Machine-learning estimates, not calculations

{"compound": "4H-SiC", "system": "1NN complex of Sb occupying one C site with one N atom in place of a host Si atom", "method": "ML-estimated HSE06", "pair binding energy (N_Si(0) + Sb_C(+1) → N_Si–Sb_C(+1)) [eV]": 1.57}
{"compound": "monoclinic HfO2", "system": "complex of F on the O site and P at a Hf site", "method": "ML-estimated HSE06", "binding energy for all-neutral constituents [eV]": 2.25}